## scandium (Im-3m), dilute limit of Ta doping
ML-r²SCAN results
solution energy referenced to the solute's elemental chemical potential: 0.80 eV

## fcc zirconium, dilute limit of V doping
ML-r²SCAN results
solution energy referenced to the solute's elemental chemical potential: 0.59 eV

## Cu (Fm-3m), dilute S solute
ML-r²SCAN results
solution energy referenced to the solute's elemental chemical potential: 0.70 eV

## titanium (P6/mmm), dilute limit of Sb doping
ML-r²SCAN results
solution energy referenced to the solute's elemental chemical potential: -1.33 eV